Machine-learning estimates, not calculations

Q: What does ML-estimated HSE06 give for one Mn atom in an interstitial position directly beside a single Sr atom replacing Ti in anatase (TiO2)?
A: The binding energy (positive if they attract) (Fermi level at mid-gap) is 0.92 eV.

Task: estimate the ML-predicted HSE06 result for a complex of Au in place of one C atom and interstitial H in 3C-SiC.
Answer: binding energy with pair and constituents neutral 2.76 eV

Task: estimate the ML-estimated HSE06 result for an extra, interstitial Mn atom beside C substituting for In in bixbyite In2O3.
Answer: stabilization energy of the pair in C_In(+1) + Mn_i(+2) → C_In–Mn_i(+3) 0.99 eV

Task: estimate the surrogate HSE06 result for a H atom at an interstitial site beside Lu at a Ge site in rutile GeO2.
Answer: energy lowering upon pairing, Lu_Ge(0) + H_i(+1) → Lu_Ge–H_i(+1) 0.49 eV

Q: What does ML-HSE06 give for Ge on Si's site next to Te on N's site in β-Si3N4 in P63/m?
A: The energy released by the reaction Ge_Si(0) + Te_N(+1) → Ge_Si–Te_N(+1) is 0.15 eV.

Q: What does ML-HSE06 give for Ag substituting for Zn in the first coordination shell of an interstitial Li atom in InGaZnO4 in P2/m (an ordered alloy)?
A: The binding energy (positive if they attract) (Fermi level at mid-gap) is 0.61 eV.

Q: What does estimated HSE06 give for the Fe_Si-V_O pair in low quartz (SiO2)?
A: The binding energy (positive if they attract) (Fe_Si(0) + v_O(+2) → Fe_Si–v_O(+2)) is 1.48 eV.

Task: estimate the surrogate HSE06 result for the 1NN complex of the Ca-on-Mo substitution with substitutional P on the Mo site in bulk 2H-MoS2.
Answer: fixed-charge binding energy for Ca_Mo(0) + P_Mo(0) → Ca_Mo–P_Mo(0) 1.06 eV

Task: estimate the ML-estimated HSE06 result for interstitial Mn with In occupying one Si site as its nearest neighbour in silicon.
Answer: energy gain upon In_Si(-1) + Mn_i(+2) → In_Si–Mn_i(+1) 1.15 eV

Q: What does surrogate HSE06 give for an empty O lattice site directly beside Co at an interstitial site in β-Ga2O3?
A: The stabilization energy of the pair in v_O(0) + Co_i(+2) → v_O–Co_i(+2) is 0.41 eV.

Q: What does ML-estimated HSE06 give for a single Cu interstitial directly beside Si at a site normally held by Zr in monoclinic ZrO2 in P21/c?
A: The binding energy (positive if they attract) (between neutral defects) is 1.36 eV.

Task: estimate the ML-estimated HSE06 result for Zn on the Ge site paired with an extra, interstitial Be atom in Ge-I.
Answer: binding energy of the neutral pair 2.35 eV

Q: What does ML-predicted HSE06 give for the Be_Al-Sc_Al pair in zinc-blende AlAs in F-43m?
A: The equilibrium binding energy at the valence band's top is 0.06 eV.

Task: estimate the surrogate HSE06 result for a vacancy on the Al sublattice immediately neighbouring Fe occupying one Al site in wurtzite AlN in P63mc.
Answer: binding energy for all-neutral constituents 0.27 eV

Q: What does ML-HSE06 give for a complex of a Re_Be substitution and a Zn atom occupying a Be site in wurtzite BeO?
A: The charge-conserving binding energy for Re_Be(-2) + Zn_Be(-2) → Re_Be–Zn_Be(-4) is -0.22 eV.

Task: estimate the ML-predicted HSE06 result for a nearest-neighbor pair of substitutional Fe on the Hf sublattice and a Ba_Hf substitution in monoclinic HfO2.
Answer: binding energy (positive if they attract) (Ba_Hf(0) + Fe_Hf(0) → Ba_Hf–Fe_Hf(0)) 1.2 eV

Task: estimate the ML-HSE06 result for a nearest-neighbor pair of a C interstitial and a V_Zn vacancy in B4 ZnO.
Answer: binding energy (positive if they attract) (Fermi level at the conduction band's bottom) 2.29 eV

Task: estimate the ML-HSE06 result for C on Ga's site next to Sr on Ga's site in hexagonal GaN.
Answer: equilibrium binding energy at the valence band's top 1.22 eV

Task: estimate the estimated HSE06 result for the Sn-on-Ga substitution paired with one Mo atom in place of a host Ga atom at nearest-neighbour distance in zinc-blende GaAs.
Answer: fixed-charge binding energy for Mo_Ga(-1) + Sn_Ga(+1) → Mo_Ga–Sn_Ga(0) 0.32 eV

Q: What does estimated HSE06 give for a Sr atom occupying an Al lattice site next to interstitial vanadium in corundum (aluminium oxide)?
A: The E_bind (isolated defects minus complex) for (Sr_Al-vanadium_i)′ formed from Sr_Al′ + vanadium_i× is 0.44 eV.

Task: estimate the ML-predicted HSE06 result for a nearest-neighbor pair of a hydrogen atom at an interstitial site and a Sb_Si substitution in SiGe, ordered as zinc blende (the real alloy is random).
Answer: binding energy (positive if they attract) (Fermi level at the valence band's top) -0.32 eV

Q: What does surrogate HSE06 give for an extra, interstitial Fe atom beside substitutional Ti on the Sn sublattice in tetragonal SnO?
A: The binding energy of the complex formed via Ti_Sn(0) + Fe_i(+1) → Ti_Sn–Fe_i(+1) is 0.19 eV.

Q: What does surrogate HSE06 give for interstitial Li next to interstitial Na in bixbyite Sc2O3?
A: The pair binding energy (Li_i(-1) + Na_i(+1) → Li_i–Na_i(0)) is 0.73 eV.

Q: What does ML-predicted hybrid DFT (HSE06) give for a complex of a Fe-for-Ti substitution and interstitial vanadium in tetragonal SrTiO3 in I4/mcm?
A: The binding energy for neutral defects (energy cost of separating the pair) is 2.56 eV.